Surrogate-model predictions

With ML-estimated r2SCAN, we obtain for the Mo interstitial in charge state +4 in 3C-SiC a migration barrier of 2.76 eV.
Calculations on N hopping via vacancies in CaF2 in Fm-3m (fluorite-type, on F's site, paired with a vacancy of F, charge +1) with ML-predicted r2SCAN yield a migration energy of 1.17 eV.
With ML-predicted r2SCAN, we obtain for Ag migration by the interstitial mechanism in HfZrO4 in Pc (ordered ferroelectric, charge 0) a migration energy of 1.2 eV.
With surrogate r2SCAN, we obtain for the +2 state of Ta atom at an interstitial site in Sc2O3 (bixbyite) a migration enthalpy of 2.32 eV.
Calculations on mobile interstitial Fe, q = +3 in rhombohedral YOF with ML-r2SCAN yield an energy barrier for diffusion (excluding formation) of 2.13 eV.